# Output of a DFT surrogate

Y6Zn9Ga4Sb6Rh7 (Im-3m, cubic) | ML-r2SCAN | crystallographic density Dx: 7.79 g cm⁻³
La2BaTeO7 (P21/c, monoclinic) | ML-r2SCAN | crystallographic density Dx: 6.35 g cm⁻³